CaLa₂O₄ (Pbcn, #60) / ML-r2SCANh / static k value 25.2
SrYbSi₄N₇ (P6₃mc, #186) / ML-r2SCAN meta-GGA / CBM effective mass 13.4 mₑ
Bi₄As₂S₃ (P-3m1, #164), beryllium interstitial / an ML model of the study of a defect (r2SCAN+rVV10, against HSE06's band edges) (remark: further charges may be stable) / E_f(defect) at EF = (EV + EC)/2 for the most favorable chemical potentials -0.15 eV
Zr3N (P6222) / ML-r2SCAN meta-GGA / bulk modulus B0 141 GPa
1L ZrS₂ contacted by RuAl (110) / ML-r2SCAN+rVV10 / work per unit area to rigidly separate the interface 1.99 J/m2
amorphous B68Fe17Al9Si6 oxynitride with 43% N / ML-r2SCAN with HSE06's shift (remark: a learned potential made the glass; this method failed a lab check) / predicted Tauc-plot optical bandgap 4.07 eV
BaNiZn₂Ga (P4/mmm, #123) / ML-r2SCAN meta-GGA / predicted band gap 0.00 eV
Li₂Si₂HgGe₅O₁₆ (I-42m, #121) / ML-r2SCAN+rVV10 / CBM effective mass 0.47 mₑ
TiZr3Co8 (R3m) / ML-r2SCAN meta-GGA / bulk modulus B0 170 GPa
a-Si₀.₈₉Zr₀.₁₁O₀.₈N₀.₈ / ML-r2SCAN+rVV10 (remark: a learned potential made the glass) / mass density 3.06 g/cm³
Ca₂Ge (Fm-3m, #225) / ML-DD-RSH-CAM with spin-orbit coupling / predicted band gap 0.99 eV
Ba (110)/TiN (001) / ML-r2SCAN+rVV10 (remark: this method failed a lab check) / work of separation (WoS) 0.99 J/m2